These calculated values have been blurred a little, so none is exact

Q: What does approximate HSE06 give for a complex of fluorine on the carbon site and phosphorus substituting for carbon in 4H-SiC (remark: F_C–P_C(+4) may not be converged)?
A: The energy of the +4/+2 transition below the conduction band bottom is 3.06 eV.

Q: What does approximate HSE06 give for an empty Zn lattice site and a single Li atom replacing Zn on neighbouring sites in InGaZnO4 in P2/m (an ordered alloy)?
A: The energy of the -2/-3 transition below the conduction band bottom is 1.14 eV.

Task: estimate the approximate HSE06 result for the nearest-neighbour pair of Al on the Si sublattice and interstitial H in HfSiO4 in I41/amd.
Answer: E_C − ε(+1/0) 6.85 eV

Q: What does approximate HSE06 give for Sb on Si's site next to a vacancy of Si in silicon?
A: The -1/-2 thermodynamic level below the CBM is 0.52 eV.

Task: estimate the approximate HSE06 result for the Si_Al-V_Al pair in rhombohedral LaAlO3 in R-3c (remark: the host may rearrange around Si_Al–v_Al(+2); the host may rearrange around Si_Al–v_Al(+1)).
Answer: ε(+2/+1) measured down from the conduction band edge 5.36 eV

Task: estimate the approximate HSE06 result for the Ge-on-Y substitution adjacent to the Zr-on-Y substitution in bixbyite Y2O3.
Answer: transition level below conduction band (-1/-2) 0.77 eV

Q: What does approximate HSE06 give for C on the O sublattice next to a vacancy on the O sublattice in ferroelectric orthorhombic HfO2 (remark: the host may rearrange around C_O–v_O(+8); C_O–v_O(+8) may not be converged; the host may rearrange around C_O–v_O(+6); C_O–v_O(+6) may not be converged)?
A: The charge transition level (+8/+6) below the conduction band minimum is 4.48 eV.

Task: estimate the approximate HSE06 result for the first-neighbour pair formed by the V_Be defect and the F-on-O substitution in bromellite (BeO).
Answer: transition level below conduction band (0/-1) 7.32 eV

Task: estimate the approximate HSE06 result for the Mg_Ga-Zn_Ga pair in hexagonal GaN.
Answer: 0/-1 transition level relative to the CBM (downward) 2.74 eV

Task: estimate the approximate HSE06 result for a nearest-neighbor pair of substitutional Hf on the Al sublattice and C replacing an Al atom in alpha-Al2O3 in R-3c (remark: C_Al–Hf_Al(-3) has rearranged away from the named sites; the host may rearrange around C_Al–Hf_Al(-3); C_Al–Hf_Al(-4) can rearrange into a lower defect; C_Al–Hf_Al(-4) has rearranged away from the named sites; the host may rearrange around C_Al–Hf_Al(-4); C_Al–Hf_Al(-4) may not be converged).
Answer: CBM-referenced depth of ε(-3/-4) 1.63 eV

Task: estimate the approximate HSE06 result for Ti occupying one Ga site and a vacant O site on neighbouring sites in beta-Ga2O3.
Answer: distance of the +3/+1 level below the conduction band 1.51 eV

Task: estimate the approximate HSE06 result for the Se_P-Sn_In pair in zinc-blende InP.
Answer: energy of the +1/0 transition below the conduction band bottom 0.22 eV

Task: estimate the approximate HSE06 result for F on O's site next to a vacancy of Zr in ZrSiO4 in I41/amd (remark: the host may rearrange around F_O–v_Zr(+1)).
Answer: transition level below conduction band (+1/-1) 5.32 eV

Task: estimate the approximate HSE06 result for a V_Ga vacancy in CuAu-I ordered InGaAs2 (an ordered alloy) (remark: v_Ga can rearrange into a lower defect).
Answer: CBM-referenced depth of ε(-1/-2) 0.36 eV

Q: What does approximate HSE06 give for Cu substituting for Zn paired with the Sn-on-Zn substitution at nearest-neighbour distance in wurtzite ZnO?
A: The transition level below conduction band (+2/+1) is 1 eV.